Estimated by a model fitted to DFT

ML-predicted HSE06 run on sinoite (Si2N2O), substitutional yttrium on the silicon sublattice next to a hydrogen interstitial finished: binding energy of the complex formed via Y_Si(-1) + H_i(-1) → Y_Si–H_i(-2) = -0.29 eV